| crystal | space group | system | functional | remark | result |
|---|---|---|---|---|---|
| Zn2CdAg6Hg3I17 | Immm | (010) surface | ML-r²SCAN+rVV10 | - | specific surface energy 0.2 J/m2 |
| FeVAsO6 | P42nm | - | ML-r²SCAN | without LO-TO splitting | highest Γ-point phonon frequency 799 1/cm |
| amorphous Ge19Te44Sb37 | - | - | an ML model of a learned potential | - | ρ_mass 5.9 g/cm³ |
| tetragonal RbMnCdAs2 | No. 131 | (001) surface plane | ML-r²SCAN | - | work function 1.7 eV |